Estimated by a model fitted to DFT

According to ML-r2SCAN+rVV10, the nickel carbide (11$\bar{2}$3)/scandium monotelluride (10$\bar{1}$1) interface has an ideal work of separation of 2.9 J m-2.